Estimates for ideal, clean interfaces

CdZnTe2(100) [zincblende (110)] with a Cr3Si(111) overlayer | estimated r2SCAN+rVV10 (remark: this method failed a lab check: work of separation) | work of interfacial separation 2.01 J m⁻²
SrSiO3(100) with a TbZn(100) overlayer | estimated r2SCAN+rVV10 (remark: this method failed a lab check: work of separation) | work of interfacial separation 1.2 J m⁻²
Dy(10-10) with a ZrW2(110) overlayer | estimated r2SCAN+rVV10 | work of interfacial separation 3.72 J m⁻²
P63/mcm Ti5Si3(10-10) on Pm-3m Ti3AlC(110) | estimated r2SCAN+rVV10 | work of interfacial separation 5.05 J m⁻²
RuAl(110) with a FeAl3Si2(110) overlayer | estimated r2SCAN+rVV10 | work of interfacial separation 3.63 J m⁻²
Nd2O2Se(0001) with a Ti6O(10-10) overlayer | estimated r2SCAN+rVV10 (remark: this method failed a lab check: work of separation) | work of interfacial separation 2.37 J m⁻²
Rh(111) on top of WSi2(110) (molybdenum disilicide type) | estimated r2SCAN+rVV10 (remark: this method has passed no lab check, and failed one on pairs that react) | work of separation (WoS) 4.92 J m⁻²
VIr3(110) with a TbMg(111) overlayer | estimated r2SCAN+rVV10 | work of interfacial separation 4.19 J m⁻²
AuZn(111) with a BaMoO3(110) overlayer | estimated r2SCAN+rVV10 | work of interfacial separation 1.22 J m⁻²
Nb3Sn(100) with a LaCuO3(01-12) overlayer | estimated r2SCAN+rVV10 | work of interfacial separation 7.17 J m⁻²
Nb21S8(100) with a FeNi3(100) overlayer | estimated r2SCAN+rVV10 | work of interfacial separation 4.08 J m⁻²
R-3c LaCuO3(11-20) on Cmcm ScGe(111) | estimated r2SCAN+rVV10 | work of interfacial separation 3.76 J m⁻²
P6/mmm SrAg5(10-10) on P6322 Ni3N(10-11) | estimated r2SCAN+rVV10 | work of interfacial separation 2.62 J m⁻²
LiC(011) with an AgYTe2(100) overlayer | estimated r2SCAN+rVV10 | work of interfacial separation 0.25 J m⁻²
Nb2Se3(10-1) with a Gd2BiO2(103) overlayer | estimated r2SCAN+rVV10 | work of interfacial separation 0.92 J m⁻²
Al(111) with a PtAl(100) overlayer | estimated r2SCAN+rVV10 | work of interfacial separation 2.62 J m⁻²
In2O3(100) with a NbP(001) overlayer | estimated r2SCAN+rVV10 (remark: this method failed a lab check: work of separation) | work of interfacial separation 3.12 J m⁻²
Pnnm NiSb2(010) on Fd-3m La2Zr2O7(110) | estimated r2SCAN+rVV10 (remark: this method failed a lab check: work of separation) | work of interfacial separation 0.72 J m⁻²
P42/mnm NiF2(100) on Pnma LaGaO3(001) | estimated r2SCAN+rVV10 | work of interfacial separation 1.74 J m⁻²
Pd(111) on top of NiGe(011) (MnP type) | estimated r2SCAN+rVV10 (remark: this method has passed no lab check, and failed one on pairs that react) | work of separation (WoS) 3.36 J m⁻²
ZnPtF6(01-12) with a MoGe2(001) overlayer | estimated r2SCAN+rVV10 (remark: this method failed a lab check: work of separation) | work of interfacial separation 1.43 J m⁻²
K(110) on top of TiSi2(010) (C49 structure) | estimated r2SCAN+rVV10 (remark: this method has passed no lab check, and failed one on pairs that react) | work of separation (WoS) 0.97 J m⁻²
Sr(111) on C-ended Ti3AlC(001) (antiperovskite structure) | estimated r2SCAN+rVV10 (remark: this method has passed no lab check, and failed one on pairs that react) | work of separation (WoS) 1.44 J m⁻²
F-43m AlP(110) on C2/m Al2O3(100) | estimated r2SCAN+rVV10 | work of interfacial separation 0.56 J m⁻²